Rough figures, taken from calculations and perturbed at random.

Going by approximate r²SCAN+rVV10 with HSE06 band edges, the Schottky barrier to the valence band for α-Cr2O3(10-11) covered by cubic LaSe(100) (remark: this method failed a lab check: a barrier's change between two metals on one substrate) should be 2.23 eV.
For the Schottky barrier to the valence band for a TaNi2 contact to GaP(001) (remark: this method failed its lab check), the approximate r²SCAN with HSE06 band edges value is 1.3 eV.
With exchange and correlation described by approximate r²SCAN+rVV10 with HSE06 band edges, the Schottky barrier to the valence band for tetragonal CuBSe2(103) covered by cubic Ir(111) (remark: this method failed a lab check: a barrier's change between two metals on one substrate) is about 0.92 eV.
The short answer is that the approximate r²SCAN with HSE06 band edges Schottky barrier to the valence band for a Pt2Ga3 contact to α-Ga2O3(0001) (remark: this method failed its lab check) is 3.7 eV.
In this work, the Schottky barrier to the valence band for an α-FeSi2 contact to 6H-SiC(0001) (remark: this method failed its lab check) at the approximate r²SCAN with HSE06 band edges level is 2.55 eV.
System: Im-3m Cr(100) on Cm B4C(010) (remark: this method failed a lab check: a barrier's change between two metals on one substrate); functional: approximate r²SCAN+rVV10 with HSE06 band edges; Schottky barrier to the valence band: 1.97 eV.
For a VIr contact to β-Ga2O3(001) (remark: this method failed its lab check), approximate r²SCAN with HSE06 band edges gives the Schottky barrier to the valence band as 4.66 eV.
Checked the approximate r²SCAN+rVV10 with HSE06 band edges Schottky barrier to the valence band for β-Zr2N2S(0001) covered by orthorhombic LaRh(001) (remark: this method failed a lab check: a barrier's change between two metals on one substrate) and got about 1.99 eV.
For a Ti5Te4 contact to β-Ga2O3(001) (remark: this method failed its lab check), the Schottky barrier to the valence band at the approximate r²SCAN with HSE06 band edges level of theory is 3.83 eV.
The approximate r²SCAN+rVV10 with HSE06 band edges result for the Schottky barrier to the valence band of ML phosphorene/ZrSiSe (remark: this method failed a lab check: a barrier's change between two contacts, against spectra) is 0.3 eV.
Modelling a VCoSi contact to AlAs(001) (remark: this method failed its lab check) with approximate r²SCAN with HSE06 band edges, one finds that the Schottky barrier to the valence band is 0.89 eV.
In approximate r²SCAN with HSE06 band edges, the Schottky barrier to the valence band associated with ScIr on GaAs(110) (remark: this method failed its lab check) is about 0.65 eV.
With exchange and correlation described by approximate r²SCAN+rVV10 with HSE06 band edges, the Schottky barrier to the valence band for Fddd TiSi2(001) on R-3m CaGa2As2(10-14) (remark: this method failed a lab check: a barrier's change between two metals on one substrate) is -0.23 eV.
The short answer is that the approximate r²SCAN+rVV10 with HSE06 band edges Schottky barrier to the valence band for P6/mmm TaB2(0001) on P4/nmm SnO(001) (remark: this method failed a lab check: a barrier's change between two metals on one substrate) is 0.94 eV.
Approximate r²SCAN with HSE06 band edges puts the Schottky barrier to the valence band for a Tl contact to CdS(000-1) (remark: this method failed a lab check: a barrier's change between two contacts on one III–V crystal; this method failed a lab check: a barrier's change between two nitrides or other such compounds on Si or Ge) at about 1.88 eV.
The entry for La5Si3 on Si(001), with segregated Al (remark: this method failed its lab check) records the approximate r²SCAN with HSE06 band edges Schottky barrier to the valence band as about 0.9 eV.
For the Schottky barrier to the valence band for crystalline Nb3MoN4/HfO2 (remark: a learned potential made the glass; doubtful), the approximate r²SCAN with HSE06 band edges value is 3.74 eV.
